Estimated by a model fitted to DFT

Formula, Symmetry, Case, Functional, Remark, Result
monoclinic hafnium oxide, -, complex formed by Se incorporated on the O sublattice and interstitial F, ML-HSE06, shallow levels aren't counted, (5+/3+) thermodynamic transition level above the valence band edge 1 eV
monoclinic ZrO2, P21/c, W on Zr's site next to interstitial F, ML-estimated HSE06, shallow levels aren't counted, (2+/+) thermodynamic transition level above the valence band edge 0.66 eV
wurtzite gallium nitride, "P63mc, No. 186", complex formed by La incorporated on the Ga sublattice and Y incorporated on the Ga sublattice, ML-estimated HSE06, shallow levels aren't counted, (+/0) thermodynamic transition level above the valence band edge 0.23 eV
sapphire (alumina), -, complex formed by Mo incorporated on the Al sublattice and Zr incorporated on the Al sublattice, ML-predicted HSE06, shallow levels aren't counted, (+/0) thermodynamic transition level above the valence band edge 5.29 eV